A fitted model's guesses for known or invented materials (not first-principles results).

Sc8RuCu2 (C2/m)
functional: ML-r2SCAN meta-GGA
plasma frequency: 1.49 eV

Sr3Ge2Si2 (C2/m, monoclinic)
functional: ML-r2SCAN meta-GGA
plasma frequency: 2.63 eV

Y3Fe2Ru4 (P-1, triclinic)
functional: ML-r2SCAN meta-GGA
plasma frequency: 2.86 eV

In6GaSn (P-1, triclinic)
functional: ML-r2SCAN meta-GGA
plasma frequency: 8.11 eV